ML-DFT-r2SCAN predicts that the La₃Mo–a-ZrO₂ interface, with 2 O/nm² at the interface (remark: a learned potential made the glass) has a work of separation W_sep without relaxation of 3.9 J m⁻². ML-HSE06 + SOC gives InAsSb (Sb content 6.25%)/AlGaSb (Al content 50%) (substrate: GaSb(001)) (remark: this method failed a lab check) a CBM of Al₀.₅Ga₀.₅Sb relative to InAs₀.₉₃₇₅Sb₀.₀₆₂₅ of 1.3 eV.